Predictions of a model fitted to DFT for materials that may not exist (not simulated directly):

ML-r2SCAN with HSE06 band edges run on 4H-SiC (0001)/divanadium carbide interface (remark: this method failed a lab check) finished: electron barrier = 1.27 eV
ML-r2SCAN, quasi-harmonic to first order run on Y7ZrW4Co16 in No. 2 finished: mean linear thermal expansion at 300 K by r2SCAN = 8.8 10⁻⁶/K
ML-r2SCAN+rVV10 run on CsPbVSe4 in No. 14 (remark: without LO-TO splitting) finished: highest zone-center phonon frequency = 391 cm⁻¹
ML-DFT (r2SCAN) run on amorphous SiO2/HfO2 gate stack with 75% Ga–25% Sc oxide dipole layer (remark: a learned potential made the glass; this method failed a lab check; the HfO2 is largely crystalline) finished: threshold shift = 0.048 V
ML-DFT (r2SCAN) run on α-Ga2O3 (11-20)/platinum digermanide interface finished: interface energy = 1.27 J/m²
ML-r2SCAN+rVV10 run on KYGeS4 in No. 4 finished: mean electron effective mass = 1.27 electron masses
ML-DFT (r2SCAN) run on GePW4 in No. 2 finished: bulk modulus = 259 GPa
ML-DFT (PBEsol) run on La11Ga3Sb4Se in P-6m2 finished: estimated band gap = 0.00 eV
ML-r2SCAN+rVV10 with HSE06 band edges run on calcium metaborate (001) on Al6Ge5 (10-11) finished: valence offset (film less substrate) = -4.59 eV
ML-r2SCAN+rVV10 with HSE06 band edges run on Sn2TeS2 in No. 9, antisite sulfur on the tin sublattice (remark: further charges may be stable) finished: transition level above valence band (+1/0) = 0.29 eV
ML-DFT (r2SCAN) run on Ga2Pt3Mg in No. 164, (10-10) face finished: surface energy = 1.08 J/m²
ML-DFT (r2SCAN) run on Ga2AsSb (110)/niobium-germanium interface finished: interface energy = 0.64 J/m²
ML-hybrid DFT (HSE06) run on magnesium tungstate in No. 13, nickel dopant on a tungsten site (remark: further charges may be stable) finished: transition level above valence band (0/-1) = 1.47 eV
ML-r2SCAN+rVV10 run on cobalt monophosphide in No. 139 finished: estimated band gap = 0.00 eV
ML-DFT (r2SCAN) run on a-Al2O3–Ag3Rh interface (remark: a learned potential made the glass; this method failed a lab check) finished: effective work function = 4.26 eV
ML-HSE06+SOC run on In0.625Ga0.375P/Zn0.25Cd0.1875Mg0.5625S on GaAs(001) (remark: this method failed a lab check) finished: electron barrier from the first layer into the second = 0.25 eV
ML-DFT (r2SCAN) run on Sc3Si5 on GaAs(110) finished: interface energy = 0.17 J/m²
ML-DFT (r2SCAN) run on Hf2NbHgB4 in No. 156, (11-20) face finished: surface energy = 2.46 J/m²
ML-DFT (r2SCAN) run on Sb2MgSnS4 in No. 121, (001) face, from the bulk band edges finished: ionization potential = 4.81 eV
ML-r2SCAN+rVV10 with HSE06 band edges run on RbLuO2 (0001) on Ca4As2O (101) finished: valence offset (film less substrate) = -0.98 eV
ML-DFT (r2SCAN) run on amorphous SiO2/HfO2 with an oxide layer of 75% Gd and 25% Nb (remark: a learned potential made the glass; this method failed a lab check; the HfO2 is largely crystalline) finished: threshold shift = -0.305 V
ML-r2SCAN+rVV10 run on niobium arsenide (001)/6H silicon carbide (0001)B (remark: this method failed a lab check) finished: work of separation = 4.95 J/m²
ML-DFT (r2SCAN) run on Y4Al4Ga8Pt in No. 44 finished: shear modulus = 49.0 GPa
ML-DFT (r2SCAN) run on amorphous iridium-tantalum-phosphorus (58 at.% Ir, 34 at.% Ta and 8 at.% P) (remark: a learned potential made the glass; the modulus is about 15% above a fully relaxed glass's) finished: Young's modulus = 184 GPa